These calculated values have been blurred a little, so none is exact

Within approximate HSE06 hybrid DFT, Al on La's site next to interstitial O in hexagonal La2O3 (P-3m1) (remark: the host may rearrange around Al_La–O_i(+2)) is found to have a (+/2+) charge transition level above the VBM of 1.06 eV.

Within approximate HSE06 hybrid DFT, a Ca atom occupying a Hf lattice site complexed with a Ca atom occupying a Hf lattice site in monoclinic HfO₂ (P2₁/c, No. 14) (remark: the host may rearrange around Ca_Hf–Ca_Hf(0); the host may rearrange around Ca_Hf–Ca_Hf(-1)) is found to have a (-/0) charge transition level above the VBM of 0.7 eV.

A N atom occupying an O lattice site complexed with a N atom occupying an O lattice site in theta-Al₂O₃ was studied in approximate HSE06 hybrid DFT, where its (0/2+) charge transition level above the VBM equals 2.18 eV.